A fitted model's guesses for possibly hypothetical materials (not first-principles results)

Si(100) covered by TiB<sub>2</sub> was studied in ML-r2SCAN with HSE06 band edges (remark: this method failed a lab check), where its electron barrier height equals 0.42 eV.
Within ML-r2SCAN with HSE06 band edges, ZnTe(110) covered by LaPt<sub>5</sub> (remark: this method failed a lab check) is found to have an electron barrier height of 1.15 eV.
Within ML-r2SCAN with HSE06 band edges, GaN(0001) covered by MgIn (remark: this method failed a lab check) is found to have an electron barrier height of 1.22 eV.
Within ML-r2SCAN with HSE06 band edges, AlN(0001) covered by PdBi<sub>2</sub> (remark: this method failed a lab check) is found to have an electron barrier height of 2.36 eV.
Within ML-r2SCAN with HSE06 band edges, AlN(10-10) covered by Ta<sub>2</sub>Co (remark: this method failed a lab check) is found to have an electron barrier height of 2.57 eV.
Within ML-r2SCAN with HSE06 band edges, ZrNi2Si2 on 6H-SiC(0001) (remark: this method failed a lab check) is found to have an electron barrier height of 1.16 eV.
Within ML-r2SCAN with HSE06 band edges, SiGe(110) covered by NbIr (remark: this method failed a lab check) is found to have an electron barrier height of 0.68 eV.
Within ML-r2SCAN with HSE06 band edges, InGaAs<sub>2</sub>(001) covered by HfNi<sub>2</sub>Si<sub>2</sub> (remark: this method failed a lab check) is found to have an electron barrier height of 0.00 eV.
Within ML-r2SCAN with HSE06 band edges, LaTe on SiGe(110) (remark: this method failed a lab check) is found to have an electron barrier height of 0.77 eV.
3C-SiC(110) covered by ZrOs was studied in ML-r2SCAN with HSE06 band edges (remark: this method failed a lab check), where its electron barrier height equals 0.43 eV.
Within ML-r2SCAN with HSE06 band edges, Si(100) covered by MgY (remark: this method failed a lab check) is found to have an electron barrier height of 0.09 eV.
Within ML-r2SCAN with HSE06 band edges, Nb3Au2 on β-Ga2O3(100) (remark: this method failed a lab check) is found to have an electron barrier height of 0.35 eV.
Ta3Au on GaN(000-1) was studied in ML-r2SCAN with HSE06 band edges (remark: this method failed a lab check), where its electron barrier height equals 0.97 eV.
Ga<sub>2</sub>AsP(110) covered by RhO<sub>2</sub> was studied in ML-r2SCAN with HSE06 band edges (remark: this method failed a lab check), where its electron barrier height equals 1.25 eV.
Within ML-r2SCAN with HSE06 band edges, β-Ga<sub>2</sub>O<sub>3</sub>(100) covered by In (remark: this method failed a lab check) is found to have an electron barrier height of 0.43 eV.
c-BN(110) covered by Gd<sub>5</sub>Si<sub>3</sub> was studied in ML-r2SCAN with HSE06 band edges (remark: this method failed a lab check; 4f levels left out), where its electron barrier height equals 2.48 eV.
Within ML-r2SCAN with HSE06 band edges, Ag3In on AlGaN2(000-1) (remark: this method failed a lab check) is found to have an electron barrier height of 3.03 eV.
TaSn2 on Si(111), with segregated Er was studied in ML-r2SCAN with HSE06 band edges (remark: this method failed a lab check; 4f levels left out), where its electron barrier height equals 0.34 eV.
Within ML-r2SCAN with HSE06 band edges, Zr2Pd on 6H-SiC(0001) (remark: this method failed a lab check) is found to have an electron barrier height of 0.87 eV.
Within ML-r2SCAN with HSE06 band edges, ZnSe(001) covered by PdSn<sub>4</sub> (remark: this method failed a lab check) is found to have an electron barrier height of 0.98 eV.
4H-SiC(0001) covered by Ti<sub>3</sub>Au was studied in ML-r2SCAN with HSE06 band edges (remark: this method failed a lab check), where its electron barrier height equals 1.01 eV.
Cr3Si on N-terminated diamond(001) was studied in ML-r2SCAN with HSE06 band edges (remark: this method failed a lab check), where its electron barrier height equals 3.24 eV.
diamond(111) covered by HfGa<sub>3</sub> was studied in ML-r2SCAN with HSE06 band edges (remark: this method failed a lab check), where its electron barrier height equals 4.09 eV.
GaN(0001) covered by Nb<sub>3</sub>Ga<sub>2</sub> was studied in ML-r2SCAN with HSE06 band edges (remark: this method failed a lab check), where its electron barrier height equals 0.83 eV.